Rough figures, taken from calculations and perturbed at random

F on O's site next to Ti on Hf's site in monoclinic HfO2 (P21/c) was studied in approximate DFT-HSE06, where its binding energy (F_{O} (q = +1) + Ti_{Hf} (q = -2) -> (F_{O}–Ti_{Hf}) (q = -1), positive if bound) equals 1.16 eV.